# Estimates from a network trained on simulations for known or invented materials (not first-principles results)

formula, method, remark, refractive index at 633 nm
melt-quenched amorphous Hf₀.₅₉La₀.₃₂Sr₀.₀₉O₁.₃₁₇N₀.₂₈₉, ML-r²SCAN with HSE06's shift, a learned potential made the glass; this method failed a lab check, 2.158
melt-quenched amorphous 67.5ZrO₂·18.3Ga₂O₃·14.2BaO, ML-r²SCAN with HSE06's shift, a learned potential made the glass; this method failed a lab check, 2.026
melt-quenched amorphous 48.6TiO₂·38.4HfO₂·13Ta₂O₅, ML-r²SCAN with HSE06's shift, a learned potential made the glass; this method failed a lab check, 2.221
melt-quenched amorphous Hf₀.₅₇Al₀.₄₃O₁.₃₆₅N₀.₂₈, ML-r²SCAN with HSE06's shift, a learned potential made the glass; this method failed a lab check, 2.060
melt-quenched amorphous 52Nb₂O₅·27Y₂O₃·21Ga₂O₃, ML-r²SCAN with HSE06's shift, a learned potential made the glass; this method failed a lab check, 2.079
melt-quenched amorphous Si₇₈B₅N₁₇ (2.330 g/cm3), ML-r²SCAN with HSE06's shift, a learned potential made the glass; this method failed a lab check, 3.82
melt-quenched amorphous 30.7In₂O₃·51ZnO·18.3HfO₂, ML-r²SCAN with HSE06's shift, a learned potential made the glass; this method failed a lab check, 2.094
amorphous La53Ni23Bi24 oxide, ML-r²SCAN with HSE06's shift, a learned potential made the glass; this method failed a lab check, 2.166